Learned estimates of DFT results (not simulated directly).

## KBr(110) (Fm-3m)/Na2Te(110) (Fm-3m), lattice match 3
ML-r2SCAN+rVV10 with HSE06 band edges results
band offset VBM(KBr) − VBM(Na2Te): -2.21 eV

## CaCd2As2(0001) (P-3m1)/Si(100) (Fd-3m)
ML-r2SCAN+rVV10 with HSE06 band edges results
band offset VBM(CaCd2As2) − VBM(Si): 0.14 eV

## P63mc InN(10-10) on P-43m Cu3TaS4(100)
ML-r2SCAN+rVV10 with HSE06 band edges results
band offset VBM(InN) − VBM(Cu3TaS4): 0.42 eV

## BaO(100) (Fm-3m)/MgCN2(01-12) (R-3m)
ML-r2SCAN+rVV10 with HSE06 band edges results
band offset VBM(BaO) − VBM(MgCN2): 1.08 eV

## Pnma CaZrO3(010) on P4/nmm LaOBr(001)
ML-r2SCAN+rVV10 with HSE06 band edges results
band offset VBM(CaZrO3) − VBM(LaOBr): 1.39 eV

## Cu2CdSnTe4(101) (I-42m)/Ca2Nb2O7(110) (Fd-3m)
ML-r2SCAN+rVV10 with HSE06 band edges results
band offset VBM(Cu2CdSnTe4) − VBM(Ca2Nb2O7): 1.80 eV

## In2O3(110) (Ia-3)/CuGaSe2(103) (I-42d)
ML-r2SCAN+rVV10 with HSE06 band edges results
band offset VBM(In2O3) − VBM(CuGaSe2): -2.35 eV

## MgS(100) (Fm-3m)/MgV2O6(001) (C2/m), lattice match 2
ML-r2SCAN+rVV10 with HSE06 band edges results
band offset VBM(MgS) − VBM(MgV2O6): 2.04 eV

## SnSe2(0001) (P-3m1)/SnO2(110) (P42/mnm)
ML-r2SCAN+rVV10 with HSE06 band edges results
band offset VBM(SnSe2) − VBM(SnO2): 2.37 eV

## BeO(10-10) (P63mc)/MgF2(110) (P42/mnm)
ML-r2SCAN+rVV10 with HSE06 band edges results
band offset VBM(BeO) − VBM(MgF2): 2.61 eV

## CdCl2(0001) (R-3m)/BaSnO3(100) (Pm-3m)
ML-r2SCAN+rVV10 with HSE06 band edges results
band offset VBM(CdCl2) − VBM(BaSnO3): -2.46 eV

## TmNiSb(110) (F-43m)/Sr3BiN(110) (Pm-3m)
ML-r2SCAN+rVV10 with HSE06 band edges results
remark: 4f levels left out
band offset VBM(TmNiSb) − VBM(Sr3BiN): 0.16 eV

## AlTaO4(001) (Pbcn)/RbH(110) (Fm-3m), lattice match 2
ML-r2SCAN+rVV10 with HSE06 band edges results
band offset VBM(AlTaO4) − VBM(RbH): -2.16 eV

## ThO2(111) (Fm-3m)/NaInS2(10-11) (R-3m)
ML-r2SCAN+rVV10 with HSE06 band edges results
band offset VBM(ThO2) − VBM(NaInS2): -1.03 eV

## RbCl(100) (Fm-3m)/Ca2ZnN2(001) (I4/mmm)
ML-r2SCAN+rVV10 with HSE06 band edges results
band offset VBM(RbCl) − VBM(Ca2ZnN2): -4.78 eV

## Fm-3m CaO(100) on P21/m ZrSe3(001)
ML-r2SCAN+rVV10 with HSE06 band edges results
band offset VBM(CaO) − VBM(ZrSe3): -0.14 eV

## CdS(110) (F-43m)/BaO(100) (Fm-3m)
ML-r2SCAN+rVV10 with HSE06 band edges results
band offset VBM(CdS) − VBM(BaO): -0.19 eV

## Cu2CdGeSe4(103) (I-42m)/ZnGa2S4(100) (I-4)
ML-r2SCAN+rVV10 with HSE06 band edges results
band offset VBM(Cu2CdGeSe4) − VBM(ZnGa2S4): 1.57 eV

## Ba2OTe(001) (P4/nmm)/BaPbO3(100) (Imma)
ML-r2SCAN+rVV10 with HSE06 band edges results
band offset VBM(Ba2OTe) − VBM(BaPbO3): 0.92 eV

## Pmc21 AlGaN2(010) [wurtzite (10-10)] on P63/mmc WSe2(0001), fit 2
ML-r2SCAN+rVV10 with HSE06 band edges results
band offset VBM(AlGaN2) − VBM(WSe2): -1.57 eV

## CaF2(111) (Fm-3m)/Ga2Bi5(100) (I4/m)
ML-r2SCAN+rVV10 with HSE06 band edges results
band offset VBM(CaF2) − VBM(Ga2Bi5): -5.14 eV

## InS(010) (Pnnm)/SnF3(100) (Fm-3m)
ML-r2SCAN+rVV10 with HSE06 band edges results
band offset VBM(InS) − VBM(SnF3): 1.69 eV

## CaSe(100) (Fm-3m)/MgSc2S4(110) (Fd-3m)
ML-r2SCAN+rVV10 with HSE06 band edges results
band offset VBM(CaSe) − VBM(MgSc2S4): 1.07 eV

## Bi2O2Se(103) (I4/mmm)/GaAs(100) (F-43m), lattice match 3
ML-r2SCAN+rVV10 with HSE06 band edges results
band offset VBM(Bi2O2Se) − VBM(GaAs): -1.16 eV